Compound	Symmetry	System	Functional	Result
Li2HgSiSe2S2	C2	-	ML-DFT-r2SCAN	static dielectric constant ε_0 10.6
Cu2GeMoO6	P-1	-	ML-r²SCANh	ΔE_f -1.49 eV/atom
LiGaGeO4(01-12) surface	R3	from the bulk band edges	ML-DFT-HSE06	VBM depth below vacuum 8.66 eV
TmAcSc2O6	Pmc21	-	ML-DFT-r2SCAN	bulk modulus K 168 GPa